These calculated values have been blurred a little, so none is exact

approximate HSE06 hybrid DFT gives Hf on Al's site next to N on O's site in alpha-Al2O3 (R-3c) an E(+/0) - E_VBM of 2.05 eV.

approximate HSE06 hybrid DFT predicts that a Sc–Be defect pair (ScAl–BeAl) in wurtzite aluminum nitride (P63mc) has an E(+/0) - E_VBM of 0.46 eV.

approximate HSE06 hybrid DFT gives a Li–Cl defect pair (LiGa–ClO) in beta-gallia (C2/m) an E(+/0) - E_VBM of 1.53 eV.

approximate HSE06 hybrid DFT gives a Lu–C defect pair (LuHf–CO) in monoclinic hafnium dioxide (P21/c) an E(3+/2+) - E_VBM of 2.73 eV.

approximate HSE06 hybrid DFT predicts that a F–Be defect pair (F_i–Be_Si) in 4H-silicon carbide (remark: Be_Si–F_i can rearrange into a lower defect) has an E(0/-) - E_VBM of 1.18 eV.